Estimated by a model fitted to DFT

Compound  Space group  System  Theory  Result
3C-carborundum  #216  diffusion of the S_C-V_C complex, -2 charge state  estimated DFT-r2SCAN  migration barrier 4.35 eV
monoclinic hafnium dioxide  -  nearest-neighbor F_O–C_i pair  surrogate DFT-HSE06  pairing energy ((F_O-C_i)⁺⁵ formed from F_O⁺¹ + C_i⁺⁴, energy released on pairing) -0.95 eV
theta-aluminium oxide  -  nearest-neighbor W_Al–O_i pair  ML-predicted DFT-HSE06  pairing energy ((W_Al-O_i)⁺² formed from W_Al⁺² + O_i⁰, energy released on pairing) 0.82 eV